crystal, theory, density [g/cm³]
amorphous Si86Ti9Tb5 oxynitride with 31% N, an ML model of a learned potential, 2.85
amorphous Te25As22S53, an ML model of a learned potential, 3.69
melt-quenched amorphous Ga0.91Mg0.07La0.02O1.47, an ML model of a learned potential, 4.26
melt-quenched amorphous Y0.49Si0.38Sc0.13O1.69, an ML model of a learned potential, 4.05
"melt-quenched amorphous silicon magnesium yttrium oxynitride (Mg/(Si+Mg+Y) = 0.34, Y/(Si+Mg+Y) = 0.07, N/(N+O) = 0.27)", an ML model of a learned potential, 2.94
amorphous Si15Ge16Te22As47, an ML model of a learned potential, 4.60
melt-quenched amorphous Al0.54Si0.24Y0.22O1.62, an ML model of a learned potential, 3.31
melt-quenched amorphous Ga0.14Ge0.25As0.61, an ML model of a learned potential, 4.77
melt-quenched amorphous Ge0.32Te0.54S0.14, an ML model of a learned potential, 4.87
melt-quenched amorphous As0.04Sb0.28Te0.46S0.22, an ML model of a learned potential, 5.35
amorphous Ga12Si6S60Se22, an ML model of a learned potential, 2.74
amorphous As71Mg29 oxide, an ML model of a learned potential, 3.50